formula  space group  system  functional  remark  result
hafnium oxide–Rh3Ta interface  -  -  ML-r²SCAN  a learned potential made the glass  unrelaxed work of separation 2.14 J/m^2
iridium oxide (110) contact to 1L-α-In2Se3 (octahedral indium down)  -  -  ML-r2SCAN+rVV10 with HSE06 band edges  this method failed a lab check  electron barrier height 0.13 eV
hexagonal niobium diselenide (0001)/orthorhombic silver thiophosphate (110) interface  -  -  ML-r2SCAN+rVV10 with HSE06 band edges  this method failed a lab check  electron barrier height 1.93 eV
orthorhombic Pt3InO6  No. 65  -  ML-HSE06  -  estimated E_g 0.06 eV
monoclinic Sr3LaWN5  No. 11  -  ML-r2SCAN+rVV10  -  compression modulus 81 GPa
cubic titanium carbide (100)/orthorhombic strontium carbonate (100) interface  -  -  ML-r2SCAN+rVV10 with HSE06 band edges  this method failed a lab check  electron barrier height 2.99 eV
triclinic Mn3RhSi  No. 1  (120) surface plane  ML-RPBE  -  hydrogen adsorption energy calculated with the RPBE functional -0.55 eV
strontium hafnate/Sr0.5Pb0.5HfO3 interface grown on SrZrO3(001)  -  -  an ML model of a dielectric-dependent hybrid + SOC  this method failed a lab check  conduction-band edge of the second layer above that of the first layer -0.95 eV
beta-W  -  O at infinite dilution  ML-r²SCAN  -  heat of solution with respect to the pure elemental solute 0.62 eV
rhombohedral FeIn2AlO6  No. 146  interchange of one In atom and one Fe atom, charge: 0  ML-r2SCAN+U  -  defect formation energy E_form of a closely spaced antisite pair 0.12 eV
gallium arsenide/In0.1875Al0.625Ga0.1875Sb interface grown on GaSb(001)  -  -  ML-HSE06 + SOC  this method failed a lab check  conduction-band edge of the second layer above that of the first layer 1.21 eV
tetragonal Au6ZnSn2  No. 81  -  ML-r²SCAN  -  plasma energy ħω_p 5.32 eV
melt-quenched amorphous Lu2O3-ZrO2-Y2O3 (21.4 mol% ZrO2 and 8.9 mol% Y2O3, balance Lu2O3)  -  -  ML-r2SCAN+rVV10  a learned potential made the glass  density ρ 8.40 g/cm^3
monoclinic Ga2Sb5Au3O20  No. 4  temp. 300 K  ML-r²SCAN  -  k_L (no isotope scattering) 9.3 W/mK
MgGe(FeO3)2  R-3  -  ML-r²SCAN  -  static ε_r 15.3
tetragonal SrFe2(BiO4)2  No. 110  -  ML-r2SCAN+U  -  compression modulus 131 GPa
triclinic BaGaNi2O5  No. 1  -  ML-r2SCAN+U  -  conduction-band effective mass 4.1 mₑ
CaB2N2H10 (2L)  -  -  ML-r2SCAN+rVV10  this method failed a lab check  work of adhesion 0.277 J/m^2
monoclinic CrVF6  No. 5  interchange of one Cr atom and one V atom, charge: 0  ML-r2SCAN+U  -  defect formation energy E_form of a closely spaced antisite pair 1.17 eV
monoclinic MgV2O6  No. 12  Ag_Mg, in the growth regime where the defect forms most readily  ML-r2SCAN with HSE06 band edges  further charges may be stable  formation energy with the Fermi level at midgap 1.15 eV
orthorhombic ordered Ba0.8Ca0.2S  No. 29  (110) surface plane  ML-r²SCAN  -  ionization energy 4.43 eV
rhombohedral BaSrTeS  No. 160  -  ML-r2SCAN+rVV10  -  compression modulus 40.4 GPa
amorphous SiO2–HfO2 dielectric stack incorporating a layer of Mo–Ge–O with cation fractions of 75% Mo and 25% Ge  -  -  ML-r²SCAN  a learned potential made the glass; this method failed a lab check; the HfO2 is largely crystalline  V_t shift -0.200 V
InAlP (68.75% In)/gallium phosphide interface grown on InAs(001)  -  -  ML-HSE06 + SOC  this method failed a lab check  valence-band edge of the first layer above that of the second layer -0.43 eV
amorphous Si73Al12Y11Mg4 oxide  -  -  ML-r²SCAN  a learned potential made the glass  E_form -3.03 eV/atom
In2Ga2NiAu  Pm  -  ML-r²SCAN  -  estimated E_g 0.00 eV
hexagonal thallium indium disulfide (10-10)/tetragonal AgYTe2(001) heterojunction  -  -  ML-r2SCAN+rVV10 with HSE06 band edges  -  valence-band edge of the film above that of the substrate -0.51 eV
orthorhombic NiPdSe3  No. 36  -  ML-r²SCAN  -  estimated E_g 0.00 eV
melt-quenched amorphous SiO2-SrO (34 mol% SrO, balance SiO2)  -  -  ML-r2SCAN+rVV10  a learned potential made the glass  Young's modulus (Y) 62 GPa
orthorhombic Ca2Ga3Sn  No. 64  -  ML-r²SCAN  -  estimated E_g 0.00 eV
Lu3O3(OH)Se  R-3m  -  ML-r²SCAN  -  modulus of elasticity in shear 60 GPa
trigonal Ba6RhAgAu  No. 163  (10-10) surface plane  ML-r²SCAN  -  surface energy γ 0.38 J/m^2